Estimates, from a fitted model

For each compound: ML-estimated enthalpy of formation ΔH_f [eV/at.]; ML-estimated modulus of compression [GPa]
BeSeO4 | -1.54, 33.9
Ag2CuP2O7 | -1.69, 60
AsNO | -0.47, 39.4
Ba3Cr | 0.13, 10.9
Bi13Sb | 0.01, 34.6
Yb2ICl7 | -1.91, 19.1
Ni4B2O7 | -1.81, 175
ScCu5 | -0.18, 123
Sm2Ge2O7 | -2.91, 139
AgSe | -0.10, 40.8
Cs5KLaCl9 | -2.39, 15.5
Li4OsH4 | -0.38, 40.6
RbPt3 | -0.10, 113
Nb4Cl0.184N4.416O0.48 | -1.28, 266
NaMn2Br5 | -1.37, 19.8
AgNaF2 | -2.02, 56
CIr | 0.21, 311
Ni3S2F2 | -1.18, 92
Co2O3 | -1.27, 236
YbB6CoO12 | -2.74, 149
Zr3Fe22 | -0.10, 140
IrBi3 | -0.13, 80
Mn9N10Sn3 | -0.37, 127
Na2ZrO3 | -2.88, 82